Predictions of a model fitted to DFT for known or invented materials (not first-principles results):

Calculations on TaB2 on CdTe(110) with ML-r²SCAN yield a specific interfacial energy of 1.3 J/m^2. Calculations on the CoSn2–H-terminated diamond(100) interface with ML-r²SCAN yield a specific interfacial energy of 0.6 J/m^2. Calculations on TiH2 on AlGaN2(0001) with ML-r²SCAN yield a specific interfacial energy of -0.6 J/m^2. Calculations on the VPd2–CdSe(0001) interface with ML-r²SCAN yield a specific interfacial energy of 0.6 J/m^2.